Output of a DFT surrogate.

[ML-r2SCAN with HSE06 band edges] YRh2 on AlN(0001) (remark: this method failed a lab check): Schottky barrier to the conduction band = 3.09 eV
[ML-r2SCAN with HSE06 band edges] CoSn2/c-BN (110) Schottky contact (remark: this method failed a lab check): Schottky barrier to the conduction band = 2.46 eV
[ML-r2SCAN with HSE06 band edges] Ti2AlN/α-Ga2O3 (0001) Schottky contact (remark: this method failed a lab check): Schottky barrier to the conduction band = -0.22 eV
[ML-r2SCAN with HSE06 band edges] LaTe/H-terminated diamond (110) Schottky contact (remark: this method failed a lab check): Schottky barrier to the conduction band = 4.49 eV
[ML-r2SCAN with HSE06 band edges] HfRh3/diamond (110) Schottky contact (remark: this method failed a lab check): Schottky barrier to the conduction band = 4.25 eV
[ML-r2SCAN with HSE06 band edges] Os/AlGaN2 (000-1) Schottky contact (remark: this method failed a lab check): Schottky barrier to the conduction band = 2.03 eV
[ML-r2SCAN with HSE06 band edges] YPd3/AlN (0001) Schottky contact (remark: this method failed a lab check): Schottky barrier to the conduction band = 2.81 eV
[ML-r2SCAN with HSE06 band edges] Nb3Te/Si (111) Schottky contact, with Er segregated at the interface (remark: this method failed a lab check; 4f levels left out): Schottky barrier to the conduction band = 0.27 eV
[ML-r2SCAN with HSE06 band edges] CaGe/CdTe (001) Schottky contact (remark: this method failed a lab check): Schottky barrier to the conduction band = -0.14 eV
[ML-r2SCAN with HSE06 band edges] VSn2/ZnSe (110) Schottky contact (remark: this method failed a lab check): Schottky barrier to the conduction band = 1.04 eV
[ML-r2SCAN with HSE06 band edges] Y3Au2 on β-Ga2O3(100) (remark: this method failed a lab check): Schottky barrier to the conduction band = 0.08 eV
[ML-r2SCAN with HSE06 band edges] Zr2Ga on H-terminated diamond(111) (remark: this method failed a lab check): Schottky barrier to the conduction band = 4.55 eV
[ML-r2SCAN with HSE06 band edges] VN on Ge(110) (remark: this method failed a lab check): Schottky barrier to the conduction band = 0.72 eV
[ML-r2SCAN with HSE06 band edges] LaIr2 on Si(001), with segregated Zn (remark: this method failed a lab check): Schottky barrier to the conduction band = 0.50 eV
[ML-r2SCAN with HSE06 band edges] ErBi on Ga2AsSb(001) (remark: this method failed a lab check; 4f levels left out): Schottky barrier to the conduction band = 0.00 eV
[ML-r2SCAN with HSE06 band edges] ErGa2/ZnO (0001) Schottky contact (remark: this method failed a lab check; 4f levels left out): Schottky barrier to the conduction band = -0.84 eV
[ML-r2SCAN with HSE06 band edges] CoSn2/AlN (10-10) Schottky contact (remark: this method failed a lab check): Schottky barrier to the conduction band = 2.82 eV
[ML-r2SCAN with HSE06 band edges] Pt3In/Ge (111) Schottky contact (remark: this method failed a lab check): Schottky barrier to the conduction band = 0.73 eV
[ML-r2SCAN with HSE06 band edges] VPd2/6H-SiC (000-1) Schottky contact (remark: this method failed a lab check): Schottky barrier to the conduction band = 1.00 eV
[ML-r2SCAN with HSE06 band edges] NbIr on 3C-SiC(001) (remark: this method failed a lab check): Schottky barrier to the conduction band = 0.64 eV
[ML-r2SCAN with HSE06 band edges] Zr3Au/Si (100) Schottky contact, with La segregated at the interface (remark: this method failed a lab check): Schottky barrier to the conduction band = 0.22 eV
[ML-r2SCAN with HSE06 band edges] YGa2/InP (110) Schottky contact (remark: this method failed a lab check): Schottky barrier to the conduction band = 0.18 eV
[ML-r2SCAN with HSE06 band edges] ZrAs on InAlAs2(001) (remark: this method failed a lab check): Schottky barrier to the conduction band = 0.61 eV
[ML-r2SCAN with HSE06 band edges] ScAu on F-terminated diamond(001) (remark: this method failed a lab check): Schottky barrier to the conduction band = 0.43 eV